# Predictions of a model fitted to DFT for materials that may not exist

Calculations on tetragonal SnSb₁₆Pd₈Au₃ (space group P4/mmm) with ML-r²SCAN yield a reflectivity at 633 nm of 66.5 %.
Calculations on rhombohedral MgY₂Cu₉ (space group R-3m) with ML-r²SCAN yield a luminous transmittance of a 10 nm thick film of 32.5 %.
With ML-r²SCAN, we obtain for rhombohedral Y₂Mn₄Cu₆Si₄Pt₃ (space group R3m) a density of states at the Fermi energy including spin-orbit interaction of 0.359 per eV per atom.
With ML-r2SCAN+rVV10, we obtain for orthorhombic PbSn₂PoTe₂ (space group Pnma) an estimated smallest same-k valence-to-conduction gap with SOC of 0.30 eV.